Surrogate-model predictions

| crystal | space group | case | functional | remark | result |
|---|---|---|---|---|---|
| alpha-alumina | - | defect pair of an arsenic-for-oxygen substitution and a carbon-for-oxygen substitution (As_O–C_O) | estimated HSE06 | - | pair binding energy for As_O′ + C_O′′ → (As_O–C_O)′′′ (> 0 is attractive) 0.14 eV |
| 4H-silicon carbide | - | defect pair of a phosphorus-for-carbon substitution and a selenium-for-carbon substitution (P_C–Se_C) | ML-predicted HSE06 | - | pair binding energy for E_F at the CBM (> 0 is attractive) -0.07 eV |
| hexagonal gallium nitride | - | defect pair of an interstitial cobalt atom and a nitrogen self-interstitial (Coᵢ–Nᵢ) | ML-estimated HSE06 | shallow levels aren't counted | charge-state transition level (+2/+1) referenced to the VBM 1.33 eV |
| monoclinic hafnium oxide | P2₁/c, #14 | defect pair of a hafnium vacancy and an interstitial nickel atom (V_Hf–Niᵢ) | ML-predicted HSE06 | shallow levels aren't counted | charge-state transition level (−1/−2) referenced to the VBM 1.97 eV |
| 2H-aluminum nitride | - | defect pair of a molybdenum-for-aluminum substitution and a sulfur-for-nitrogen substitution (Mo_Al–S_N) | ML-HSE06 | - | pair binding energy for Mo_Al′′ + S_N× → (Mo_Al–S_N)′′ (> 0 is attractive) 1.87 eV |
| baddeleyite (zirconia) | - | defect pair of a sodium-for-zirconium substitution and an oxygen self-interstitial (Na_Zr–Oᵢ) | ML-HSE06 | - | pair binding energy for Na_Zr′ + Oᵢ× → (Na_Zr–Oᵢ)′ (> 0 is attractive) 1.34 eV |
| rutile titanium dioxide | P4₂/mnm, #136 | defect pair of a nickel-for-titanium substitution and an interstitial hydrogen atom (Ni_Ti–Hᵢ) | estimated HSE06 | shallow levels aren't counted | charge-state transition level (−1/−2) under the CBM 0.09 eV |
| bixbyite indium oxide | Ia3̄, #206 | defect pair of a gallium-for-indium substitution and an interstitial cobalt atom (Ga_In–Coᵢ) | ML-predicted HSE06 | - | pair binding energy for Fermi level at the host's own trapped hole's level (> 0 is attractive) 0.44 eV |
| zinc oxide | P6₃mc, #186 | diffusion of interstitial nickel, wurtzite, neutral | ML-estimated r2SCAN | - | migration barrier 0.71 eV |
| diamond cubic Si | Fd-3m | Al on Si's site next to Pd on Si's site | estimated HSE06 | - | pair binding energy for Al_Si′ + Pd_Si• → (Al_Si–Pd_Si)× (> 0 is attractive) 0.91 eV |
| quartz (silica) | P3₂21, #154 | defect pair of an aluminum-for-silicon substitution and an yttrium-for-silicon substitution (Al_Si–Y_Si) | ML-predicted HSE06 | shallow levels aren't counted | charge-state transition level (0/−1) referenced to the VBM 1.89 eV |